Estimated by a model fitted to DFT

Formula & Method & Remark & Result \\
\hline
hexagonal perovskite Ba5Ta4O15(0001)/SiO2(101) (I-42d) stack & ML-estimated r²SCAN+rVV10 & - & separation work 0.34 J m⁻² \\
trigonal B2O3(01-11)/cubic TiCoSb(110) stack & ML-estimated r²SCAN+rVV10 & - & separation work 0.45 J m⁻² \\
hexagonal NbN(10-10)/cubic TiIr3(100) stack & ML-estimated r²SCAN+rVV10 & - & separation work 3.61 J m⁻² \\
hexagonal Ta2GaC(0001)/cubic CoAl(111) stack & ML-estimated r²SCAN+rVV10 & - & separation work 5.31 J m⁻² \\
P-3m1 ZrSe2(0001) on C2/c LaNbO4(110) & ML-estimated r²SCAN+rVV10 & - & separation work 0.46 J m⁻² \\
I4/mcm Mo2B(001) on Fm-3m LiCl(100) & ML-estimated r²SCAN+rVV10 & this method failed a lab check: work of separation & separation work 0.55 J m⁻² \\
tetragonal Ta2Si(101)/tetragonal CoSn2(101) stack & ML-estimated r²SCAN+rVV10 & - & separation work 3.2 J m⁻² \\
orthorhombic Pt2Ge3(001)/hexagonal CdS(10-10) stack & ML-estimated r²SCAN+rVV10 & this method failed a lab check: work of separation & separation work 0.94 J m⁻² \\
FeB-type ZrGe(001)/monoclinic PbTi3O7(100) stack & ML-estimated r²SCAN+rVV10 & this method failed a lab check: work of separation & separation work 1.26 J m⁻² \\
orthorhombic Pd2B(101)/zinc-blende BN(110) stack & ML-estimated r²SCAN+rVV10 & this method failed a lab check: work of separation & separation work 1.04 J m⁻² \\
Ce(001)/WSi-terminated W5Si3(110) interface & ML-estimated r²SCAN+rVV10 & this method has passed no lab check, and failed one on pairs that react & ideal work of separation (W_sep) 3.36 J m⁻² \\
C2/m NbSb2(20-1) on Cmc21 Mg2PN3(100) & ML-estimated r²SCAN+rVV10 & this method failed a lab check: work of separation & separation work 0.72 J m⁻² \\
cubic Ge(110)/cubic GaP(100) stack & ML-estimated r²SCAN+rVV10 & - & separation work 1.58 J m⁻² \\
P4/mbm Hf3Ge2(111) on P63mc AlN(10-10) & ML-estimated r²SCAN+rVV10 & this method failed a lab check: work of separation & separation work 2.74 J m⁻² \\
face-centered cubic Rh(111)/monoclinic Pt5Se4(001) stack & ML-estimated r²SCAN+rVV10 & - & separation work 2.27 J m⁻² \\
rhombohedral Zr3O(0001)/face-centered cubic Pt(111) stack & ML-estimated r²SCAN+rVV10 & - & separation work 5.78 J m⁻² \\
Fm-3m Rh2P(111) on P2/c ZnWO4(110) & ML-estimated r²SCAN+rVV10 & this method failed a lab check: work of separation & separation work 1.22 J m⁻² \\
P213 PtAl(111) on Fm-3m Cu(111) & ML-estimated r²SCAN+rVV10 & - & separation work 3.21 J m⁻² \\
V(110)/Mg-terminated MgB2(0001) interface & ML-estimated r²SCAN+rVV10 & this method has passed no lab check, and failed one on pairs that react & ideal work of separation (W_sep) 2.85 J m⁻² \\
Ag(001)/baddeleyite-structured HfO2(111) interface & ML-estimated r²SCAN+rVV10 & this method failed a lab check: a work of adhesion's change between two substrates & ideal work of separation (W_sep) 0.73 J m⁻² \\
scheelite-type CaWO4(001)/rhombohedral RbSmO2(10-14) stack & ML-estimated r²SCAN+rVV10 & - & separation work 0.76 J m⁻² \\
face-centered cubic Au(110)/orthorhombic Sr2Nb2O7(010) stack & ML-estimated r²SCAN+rVV10 & this method failed a lab check: work of separation & separation work 0.69 J m⁻² \\
tetragonal Ta5Si3(211)/cubic Mo3Ge(100) stack & ML-estimated r²SCAN+rVV10 & - & separation work 4.53 J m⁻² \\
P-3m1 Ta2C(0001) on I41/a CaWO4(101) & ML-estimated r²SCAN+rVV10 & this method failed a lab check: work of separation & separation work 1.14 J m⁻² \\
cubic antiperovskite Na3OCl(110)/rhombohedral Bi2GeTe4(0001) stack & ML-estimated r²SCAN+rVV10 & - & separation work 0.36 J m⁻² \\
B2 YbIn(111)/cubic ZrB12(111) stack & ML-estimated r²SCAN+rVV10 & - & separation work 3.63 J m⁻² \\
cubic TmAu(100)/hexagonal Zr3Al3C5(0001) stack & ML-estimated r²SCAN+rVV10 & - & separation work 2.95 J m⁻² \\
A15 Nb3Au(100)/γ-Ni(111) stack & ML-estimated r²SCAN+rVV10 & - & separation work 4.08 J m⁻² \\
Sr(001)/tetragonal zirconia-structured ZrO2(101) interface & ML-estimated r²SCAN+rVV10 & this method failed a lab check: a work of adhesion's change between two substrates & ideal work of separation (W_sep) 0.84 J m⁻² \\
orthorhombic LaRh(010)/δ-TaNi3(001) stack & ML-estimated r²SCAN+rVV10 & - & separation work 2.95 J m⁻² \\
orthorhombic SrZnO2(100)/cubic GaAs(110) stack & ML-estimated r²SCAN+rVV10 & - & separation work 0.6 J m⁻² \\
tetragonal CuInS2(110)/cubic AlAs(110) stack & ML-estimated r²SCAN+rVV10 & - & separation work 1.63 J m⁻² \\